Surrogate-model predictions for known or invented materials (not first-principles results)

When rhombohedral BaF$_6$Si in R$\bar{3}$ is calculated with ML-r²SCAN, the ΔE(VB1–VB2) is 0.014 eV. We ran ML-r²SCAN on orthorhombic KLiSe in Pna2$_1$ and found that its ΔE(VB1–VB2) is 0.004 eV. We ran ML-r²SCAN+rVV10 on monoclinic O$_2$S$_8$Zr$_5$ in C2/m and found that its ΔE(VB1–VB2) is 0.069 eV. When tetragonal Cd$_{35}$Mg$_5$Se$_{24}$Te$_{16}$ in I$\bar{4}$m2 is calculated with ML-r²SCAN+rVV10, the ΔE(VB1–VB2) is 0.001 eV. When orthorhombic BaF$_{15}$P$_3$ in P2$_1$2$_1$2$_1$ is calculated with ML-r²SCAN, the ΔE(VB1–VB2) is 0.000 eV. When rhombohedral Ag$_3$Cs$_2$KP$_2$ in R$\bar{3}$m is calculated with ML-r²SCAN+rVV10, the ΔE(VB1–VB2) is 0.000 eV. When V14Mo14O76Se in R3 is calculated with ML-r²SCAN+rVV10, the ΔE(VB1–VB2) is 0.027 eV. We ran ML-r²SCAN on triclinic Cd$_7$F$_{18}$Hg$_2$ in P$\bar{1}$ and found that its ΔE(VB1–VB2) is 0.006 eV.